# Surrogate-model predictions for real and hypothetical materials (not first-principles results)

- Ba2Ag2OSF2 (P4mm): ML-r2SCAN max. coupling kt² 0.1 %